Machine-learning estimates, not calculations

Calculations on a complex of In occupying one Hf site and the Mn-on-Hf substitution at nearest-neighbour separation in monoclinic HfO2 [P21/c] with ML-estimated HSE06 (remark: shallow levels aren't counted) yield an energy of the -3/-4 transition below the conduction band bottom of 0.38 eV.